(1 0 3)-oriented PtLiSb surface in P4_2/mmc, no. 131
functional: ML-r2SCAN meta-GGA
ΔE_Cl* (r2SCAN): -1.6 eV

(1 2 -1)-oriented AgPtY2 surface in P2_1/m, no. 11
functional: ML-r2SCAN meta-GGA
ΔE_H* (r2SCAN): -0.7 eV

(1 0 1)-oriented Sn5Se4 surface in I4/m, no. 87
functional: ML-r2SCAN meta-GGA
ΔE_H* (r2SCAN): 0.4 eV

(1 0 1)-oriented ZrMnCsS3 surface in Cmcm, no. 63
functional: an ML model of the study of adsorption in HSE06 (starting from r2SCAN's structures)
E_ad of H using HSE06: 0.0 eV

(0001)-oriented In3CdTm5 surface in P6_3/mcm, no. 193
functional: ML-RPBE
DFT-RPBE adsorption energy E_ads of H: -0.9 eV

(1 0 0)-oriented Ru2ZrHf surface in Fm-3m, no. 225
functional: ML-RPBE
DFT-RPBE HCOO adsorption energy: -2.9 eV

Sr3Al6GeSe7O6 in P-1, (010) surface
functional: an ML model of the study of adsorption in HSE06 (starting from r2SCAN's structures)
ΔE_ads(OH) at the HSE06 level: 0.0 eV

(2 1 1)-oriented RuSi3B4C3 surface in I-43m, no. 217
functional: ML-RPBE
DFT-RPBE adsorption energy E_ads of H: -0.8 eV

(2 2 1)-oriented Pt5V surface in Cmmm, no. 65
functional: an ML model of the study of adsorption in HSE06 (starting from r2SCAN+rVV10's structures)
E_ad of S using HSE06: -2.1 eV

(0 0 1)-oriented RhSc2 surface in I4/mmm, no. 139
functional: ML-r2SCAN meta-GGA
ΔE_ads(CO) at the r²SCAN level: -3.4 eV

(0 0 1)-oriented Pd4MgSb2 surface in P4/mmm, no. 123
functional: an ML model of the study of adsorption in HSE06 (starting from r2SCAN's structures)
E_ad of Cl using HSE06: -0.6 eV

(0 1 0)-oriented NbTaB4 surface in Immm, no. 71
functional: ML-BEEF-vdW, on RPBE's structures
ΔE_ads of H* (DFT, BEEF-vdW): -0.5 eV

(3 1 -1)-oriented W2Sm2N3 surface in C2/m, no. 12
functional: an ML model of the study of adsorption in HSE06 (starting from r2SCAN's structures)
E_ad of H using HSE06: -1.1 eV

ZnAs2 in P21/c, (001) surface
functional: ML-RPBE
DFT-RPBE adsorption energy E_ads of N: 1.6 eV

AlRhSn in P4/nmm, (001) surface
functional: ML-BEEF-vdW, on RPBE's structures
ΔE_ads of H* (DFT, BEEF-vdW): 0.2 eV

(1 0 0)-oriented Sn3AlHf2 surface in Amm2, no. 38
functional: ML-RPBE
DFT-RPBE adsorption energy E_ads of N: -1.1 eV

(1 1 0)-oriented TiCa2Sr4Ba11O19 surface in Pc, no. 7
functional: ML-RPBE
DFT-RPBE adsorption energy E_ads of N: 1.7 eV

(0001)-oriented MoNi3Y6As6 surface in R-3m, no. 166
functional: ML-RPBE
DFT-RPBE adsorption energy E_ads of O: -1.8 eV

(0 1 0)-oriented C14H14BrNO2 surface in Cc, no. 9
functional: ML-RPBE
DFT-RPBE adsorption energy E_ads of N: 2.2 eV

lutetium oxide (Lu2O3) in R-3c, no. 167, (01-12) face
functional: an ML model of the study of adsorption in HSE06+D4 (starting from r2SCAN's structures)
HSE06-D4 adsorption energy of OH: 1.0 eV

(0 1 0)-oriented La2CaSrSe4 surface in P2/m, no. 10
functional: an ML model of the study of adsorption in HSE06 (starting from r2SCAN+rVV10's structures)
E_ad of H using HSE06: 0.2 eV

(10-11)-oriented Zn5Cu surface in R-3m, no. 166
functional: an ML model of the study of adsorption in HSE06+D4 (starting from r2SCAN's structures)
hydrogen adsorption energy E_ads at the HSE06-D4 level: 0.1 eV

(0 0 1)-oriented Ir10SnAg3Nb6Ca surface in Pmm2, no. 25
functional: ML-RPBE
DFT-RPBE adsorption energy E_ads of S: -1.0 eV

(0001)-oriented MgPd4 surface in R-3m, no. 166
functional: ML-RPBE
DFT-RPBE adsorption energy E_ads of S: -1.4 eV